Machine-learning estimates, not calculations

## F-43m GaSb(111)A on R-3m Bi2Te2Se(0001)
surrogate r2SCAN+rVV10 results
work of separation: 0.4 J/m^2

## dimolybdenum carbide (010) grown on magnesium telluride (10$\bar{1}$0)
surrogate r2SCAN+rVV10 results
remark: this method failed a lab check: work of separation
work of separation: 1.7 J/m^2

## Immm Na2PtO2(001) on Fm-3m Li2Te(110)
surrogate r2SCAN+rVV10 results
work of separation: 0.95 J/m^2

## R-3m LaSb5O12(10-14) on R-3m RbDyO2(10-14)
surrogate r2SCAN+rVV10 results
work of separation: 1.04 J/m^2

## Pt$_3$Sn(111)/magnesium diboride (10$\bar{1}$1) (aluminium diboride structure) interface
surrogate r2SCAN+rVV10 results
remark: this method has passed no lab check, and failed one on pairs that react
work of separation: 2.88 J/m^2

## P63/mcm Hf5Ge3(10-10) on P4/mmm NbIr(100)
surrogate r2SCAN+rVV10 results
work of separation: 5.21 J/m^2

## nickel monoboride (111) grown on tantalum diboride (10$\bar{1}$2)
surrogate r2SCAN+rVV10 results
work of separation: 3.59 J/m^2

## dihafnium sulfide (0001) grown on Hf$_2$Ge(101)
surrogate r2SCAN+rVV10 results
work of separation: 3.3 J/m^2

## Fm-3m BaSe(100) on P4/nmm BiOF(001)
surrogate r2SCAN+rVV10 results
work of separation: 0.47 J/m^2

## K(110) on SrF2(111) (fluorite structure)
surrogate r2SCAN+rVV10 results
remark: this method failed a lab check: a work of adhesion's change between two substrates
work of separation: 0.28 J/m^2

## dysprosium(0001) grown on magnesium(10$\bar{1}$1)
surrogate r2SCAN+rVV10 results
work of separation: 1.82 J/m^2

## P4/nmm LaSF(101) on Fd-3m Si(100)
surrogate r2SCAN+rVV10 results
work of separation: 1.54 J/m^2

## I4/mmm Pa(101) on I4/mmm ZrH2(112)
surrogate r2SCAN+rVV10 results
work of separation: 2.77 J/m^2

## YIr$_2$(100) grown on lead chlorofluoride (001)
surrogate r2SCAN+rVV10 results
remark: this method failed a lab check: work of separation
work of separation: 0.86 J/m^2

## SrCaGe(001) grown on nickel fluoride (100)
surrogate r2SCAN+rVV10 results
work of separation: 0.86 J/m^2

## diiron boride (101) grown on yttrium dihydride (111)
surrogate r2SCAN+rVV10 results
work of separation: 2.67 J/m^2

## zinc telluride (110) grown on BaAgP(10$\bar{1}$2)
surrogate r2SCAN+rVV10 results
work of separation: 0.97 J/m^2

## OsAl$_2$(001) grown on InGaSb$_2$(100) [zincblende (110)]
surrogate r2SCAN+rVV10 results
work of separation: 1.35 J/m^2

## zinc(0001)/molybdenum trioxide (100) (molybdite structure) interface
surrogate r2SCAN+rVV10 results
remark: this method failed a lab check: a work of adhesion's change between two substrates
work of separation: 0.7 J/m^2

## AuSn$_4$(010) grown on Ta$_2$Se(001)
surrogate r2SCAN+rVV10 results
work of separation: 0.48 J/m^2

## Pnnm PtGe2(110) on Fm-3m LiF(100)
surrogate r2SCAN+rVV10 results
remark: this method failed a lab check: work of separation
work of separation: 0.21 J/m^2

## Pnma GdAlO3(100) on P42/mnm TiO2(100)
surrogate r2SCAN+rVV10 results
work of separation: 1.16 J/m^2

## titanium aluminum carbide 312 (0001) grown on indium antimonide (111)B
surrogate r2SCAN+rVV10 results
remark: this method failed a lab check: work of separation
work of separation: 3.18 J/m^2

## P63/mcm Zr5Ge3(10-10) on Fd-3m HfMo2(100)
surrogate r2SCAN+rVV10 results
work of separation: 4.02 J/m^2

## SRO(010) grown on LaMg$_3$(110)
surrogate r2SCAN+rVV10 results
work of separation: 3.5 J/m^2

## niobium arsenide (001) grown on barium oxide (100)
surrogate r2SCAN+rVV10 results
remark: this method failed a lab check: work of separation
work of separation: 1.43 J/m^2

## zinc tungstate (010) grown on AlGaN$_2$(010) [wurtzite (10-10)]
surrogate r2SCAN+rVV10 results
work of separation: 1.78 J/m^2

## TbZn(110) grown on potassium telluride (111)
surrogate r2SCAN+rVV10 results
remark: this method failed a lab check: work of separation
work of separation: 0.62 J/m^2

## nickel germanide (101) grown on ScNiBi(110)
surrogate r2SCAN+rVV10 results
remark: this method failed a lab check: work of separation
work of separation: 2.34 J/m^2

## CoSn(20$\bar{2}$1) grown on Ag$_3$Sn(100)
surrogate r2SCAN+rVV10 results
work of separation: 1.75 J/m^2

## hexagonal niobium nitride (10$\bar{1}$0) grown on barium hexafluorostannate (01$\bar{1}$2)
surrogate r2SCAN+rVV10 results
remark: this method failed a lab check: work of separation
work of separation: 0.59 J/m^2

## tantalum(110)/B-terminated scandium diboride (0001) (aluminium diboride structure) interface
surrogate r2SCAN+rVV10 results
remark: this method has passed no lab check, and failed one on pairs that react
work of separation: 7.71 J/m^2